Output of a DFT surrogate for materials that may not exist (not simulated directly)

The (101) surface of tetragonal ZrTa$_{2}$Hf$_{4}$ in I4/mmm was studied in ML-r²SCAN, where its work function Φ equals 3.65 eV.